Surrogate-model predictions

Compound  Symmetry  Case  Theory  Result
Sc2O3  Ia-3  vanadium migration by the interstitial mechanism, bixbyite, charge +3  estimated r2SCAN  migration barrier 1.84 eV
SnO2  -  Ge atom at an interstitial site carrying total charge +4, rutile  ML-estimated HSE06  migration barrier 0.54 eV
Ge  -  Cr interstitial in the +3 charge state, diamond-cubic  ML-estimated r2SCAN  hopping barrier for long-range diffusion 0.97 eV
SiC  F-43m  interstitial Mn atoms with charge +3, 3C  ML-r2SCAN  long-range migration barrier 3.23 eV